ML-r2SCAN gives MgCaGa4 (Immm, no. 71) a minimum Drude plasma frequency over polarization directions of 3.80 eV.

ML-r2SCAN gives Ag3Pt2In3 (P-62m, no. 189) a minimum Drude plasma frequency over polarization directions of 5.69 eV.

ML-r2SCAN+rVV10 gives Ba2IrS (P21/m, no. 11) a minimum Drude plasma frequency over polarization directions of 0.55 eV.

ML-r2SCAN predicts that TbPd5In2 (Immm, no. 71) has a minimum Drude plasma frequency over polarization directions of 3.55 eV.

ML-r2SCAN gives Tb2Cr2GeSi (P-6m2, no. 187) a minimum Drude plasma frequency over polarization directions of 1.25 eV.

ML-r2SCAN predicts that Sc2AlRuPt2Rh2 (P4mm, no. 99) has a minimum Drude plasma frequency over polarization directions of 4.03 eV.

ML-r2SCAN predicts that Ba4ErAl5Co2 (Pmc21, no. 26) has a minimum Drude plasma frequency over polarization directions of 1.21 eV.

ML-r2SCAN gives MnRh4Ir (Cmmm, no. 65) a minimum Drude plasma frequency over polarization directions of 4.38 eV.

ML-r2SCAN gives GeCuS2 (Pmmm) a minimum Drude plasma frequency over polarization directions of 2.10 eV.

ML-r2SCAN predicts that Sr2Li8AsPd2W9 (Imm2, no. 44) has a minimum Drude plasma frequency over polarization directions of 0.90 eV.

ML-r2SCAN predicts that Pd8Ga2O (C2/m) has a minimum Drude plasma frequency over polarization directions of 3.24 eV.

ML-r2SCAN gives Dy2ZnSi2NiGe2 (Pm, no. 6) a minimum Drude plasma frequency over polarization directions of 2.29 eV.

ML-r2SCAN gives HfAl2Ga3Ag2Au5 (P4/mmm) a minimum Drude plasma frequency over polarization directions of 4.55 eV.

ML-r2SCAN predicts that Ca3VZn2Pd24Pt5 (Cmmm) has a minimum Drude plasma frequency over polarization directions of 2.78 eV.

ML-r2SCAN gives CuAg5 (P4/mmm, no. 123) a minimum Drude plasma frequency over polarization directions of 8.82 eV.

ML-r2SCAN gives TiAl2Cu3Pd3Pt11 (P4/mbm, no. 127) a minimum Drude plasma frequency over polarization directions of 3.11 eV.